Estimates, from a fitted model

The ML-estimated bulk modulus of Cr2I (Fd-3m) is generally given as 34.7 GPa.
RT ML-estimated bulk modulus B of Ni0.144Cu1.656Se: 100 GPa